Estimated by a model fitted to DFT

Within surrogate r2SCAN+rVV10, Au(001) on TiSi(001) (FeB type) (remark: this method has passed no lab check, and failed one on pairs that react) is found to have a work of separation of 2.73 J/m².
a cubic NdSb(100)/tetragonal Zr2Si(001) junction was studied in surrogate r2SCAN+rVV10, where its work of separation equals 2.19 J/m².